Estimates, from a fitted model

# ML-estimated incompressibility [GPa]; ML-estimated formation enthalpy [eV/atom]; ML-estimated highest phonon frequency [cm⁻¹]; ML-estimated Debye characteristic temperature [K]; ML-estimated average volume per atom [Å³/atom]
Na$_2$Er$_6$Ir$_6$PdO$_{24}$: 170 -2.2 718 360 12.0
Bi$_{0.98}$Co$_{0.02}$O$_2$: 80 -1.1 663 260 14.3
Na$_7$Fe$_7$P$_8$O$_{34}$: 80 -2.3 1138 550 11.6
Fe$_{0.47}$Mn$_{0.53}$: 130 -0.03 283 440 12.0
Nb$_5$Ni$_{3.6}$Rh$_{0.4}$P$_4$: 220 -0.9 454 450 13.6
Al$_{0.58}$Ce$_{0.42}$O$_2$Cs: 63 -2.9 760 280 19.2
NaV(SO$_3$)$_2$: 33 -1.8 1146 350 13.2
YGe4: 77 -0.39 243 330 20
GaPtRh: 220 -0.55 249 270 14.1
Er$_{0.995}$Sm$_{0.005}$OCl (P4/nmm, No. 129): 65 -3.4 530 290 17.1
CuP$_2$O$_4$: 31 -1.8 1162 330 13.3
Ta3Si (Pm-3n): 210 -0.33 302 280 16.6
Mg0.26Cu0.74Cr2O4: 170 -2.1 683 550 10.3
CuH$_2$: 60 0.13 1763 410 7.4
CIn(NH$_2$)$_4$: 19 -0.18 3759 320 9.8
Sr$_2$GeF$_8$ (C2/m, No. 12): 61 -3.6 624 330 13.6